Estimates, from a fitted model

Columns: ML-estimated energy gap [electron volts]; ML-estimated melting point [K]
EuHgGeS<sub>4</sub> = 2.3 1170
Cs<sub>0.4</sub>K<sub>0.6</sub>Pb<sub>2</sub>Cl<sub>5</sub> = 4.3 757
Sr<sub>7</sub>In<sub>3</sub>Au<sub>3</sub>O<sub>9</sub>F<sub>14</sub> = 3.1 1297
Y<sub>4</sub>AlAsS<sub>9</sub> = 2.3 1461
Sr<sub>2</sub>Se<sub>4</sub>BiH = 1.2 1174
Mn<sub>1.2</sub>Co<sub>0.8</sub>B<sub>2</sub>O<sub>5</sub> = 3.6 1456
Lu(AlS<sub>2</sub>)<sub>3</sub> = 3.3 1487
NaIn<sub>0.9</sub>Al<sub>0.1</sub>SnS<sub>4</sub> = 2.5 953